Properties predicted by machine learning for known or invented materials.

Crystal; Symmetry; Case; Theory; Remark; Result
Ag4 Pd1; I4/m; -; ML-r²SCAN; -; shear modulus G 35 GPa
Nd1 Ni1 P2; Pnma; V_P^0, phosphorus chemical potential at its upper limit; ML-r²SCAN; -; E_form 1.5 eV
amorphous SiO2/HfO2 with an oxide layer of 75% Tb and 25% Sn; -; -; ML-r²SCAN; "a learned potential made the glass; this method failed a lab check; the HfO2 is largely crystalline"; threshold voltage shift ΔV_th -0.33 V
Al6 Pd1 Tl1; Fm-3m; -; ML-GGA-PBEsol; -; shear modulus G 31 GPa
Ba1 Ge1 K1 O6 W1 (211); F-43m; -; ML-r2SCAN+rVV10; -; surface energy σ 0.9 J/m2
Sn3Be electrode on HfSiO4; -; -; ML-r²SCAN; a learned potential made the glass; unrelaxed work of separation 0.6 J/m2
a-Se69Si16S11Ga4; -; -; an ML model of a learned potential; -; ρ_mass 3.4 g cm⁻³
Co dissolved in Pt at 600 K; -; -; ML-r²SCAN; -; Gibbs free energy of grain boundary segregation 0.0 eV
Cl1 F4 Li3 Se1 Zr1; I4mm; -; ML-SCAN; -; E_f -3.0 eV atom⁻¹
Al1 Ru6 Sc5; Cmmm; -; ML-r²SCAN; -; bulk modulus K 160 GPa
Sb3 Sc1 Te6; R-3m; Mn_Sc, in the growth environment that most promotes this defect; ML-r2SCAN+rVV10 with HSE06 band edges; further charges may be stable; defect formation energy E^f for a mid-gap Fermi level -0.2 eV
a-Se65Sn35; -; -; ML-r2SCAN+rVV10; a learned potential made the glass; mass density ρ_m 5.2 g cm⁻³
amorphous Al90Si10 oxide; -; -; ML-r2SCAN+rVV10; a learned potential made the glass; ΔE_f -3.2 eV atom⁻¹
GaSb/In0.125Al0.875As0.0625Sb0.9375 on In0.625Al0.375As(001); -; -; ML-HSE06 + spin-orbit coupling; this method failed a lab check; valence band offset ΔE_v (positive if lower in In0.125Al0.875As0.0625Sb0.9375) 0.4 eV
O20 Pt1 Ti9; I-4; -; ML-r²SCAN; -; shear modulus G 63 GPa
As1 B1 Si1; Fmm2; -; ML-r²SCAN; -; effective hole mass 0.30 m0